ML-r2SCAN+U predicts that GdScO3 in Cmmm has a direction-averaged coefficient of linear thermal expansion (CLTE) at 300 K of 7.7 ppm/K.

ML-r2SCAN+rVV10 gives triclinic B14BrH12O2P5 in P-1, triclinic an average electron effective mass of 4.9 m0.

ML-r2SCAN gives monoclinic Cr4K2O13 in Pc, monoclinic an average electron effective mass of 18.8 m0.

ML-r2SCAN gives the (110) surface of ScVB4 in Pbam a work function φ of 4.28 eV.

ML-r2SCAN with HSE06's shift predicts that NaSnTe glass (atomic ratio Na:Sn:Te = 19:3:78) (remark: a learned potential made the glass; this method failed a lab check) has a predicted optical gap E_opt from Tauc extrapolation of 0.66 eV.

ML-r2SCAN gives the (110) surface of cubic BaKO6WZr in F-43m, cubic a γ_surf of 1.42 J m⁻².

ML-r2SCAN predicts that the (10-11) surface of trigonal Bi2CaV2 in P-3m1, trigonal has an O adsorption energy (r2SCAN) of -1.27 eV.

ML-r2SCAN predicts that a neutral O vacancy in Cu3(AsO4)2 in P21/c (O-rich) has a defect formation enthalpy ΔH_f of 2.10 eV.

ML-r2SCAN+rVV10 predicts that Pm-3m BaZrO3(110) on I-42d SiO2(110) (remark: this method failed a lab check) has a W_sep of 2.77 J m⁻².

ML-HSE06 gives triclinic CuF6Si in P-1, triclinic a predicted band gap of 4.90 eV.

ML-r2SCAN+rVV10 gives monoclinic Ni3Sn4(001) on top of rhombohedral NaTmS2(10-14) (remark: this method failed a lab check) a W_sep of 0.75 J m⁻².

ML-r2SCAN predicts that monoclinic Bi2O7W in Pc, monoclinic has an optical dielectric constant calculated with r2SCAN of 6.16.

ML-HSE06 predicts that triclinic Ba3Br10CsCuRb2 in P-1, triclinic has a predicted band gap of 4.11 eV.

ML-r2SCAN+rVV10 with HSE06 band edges predicts that a hexagonal V2AlC(0001) contact on cubic InAs(111)A, coincidence cell 2 (remark: this method failed a lab check) has an electron barrier height of -0.12 eV.

ML-r2SCAN gives the (10-13) surface of trigonal Ir2Nb4NiRhSn4 in P3m1, trigonal (from the bulk band edges) an ionization potential (IP) of 4.67 eV.

ML-r2SCAN+U and HSE06 predicts that triclinic La2O7V2 in P-1, triclinic has an optical dielectric constant of 4.31.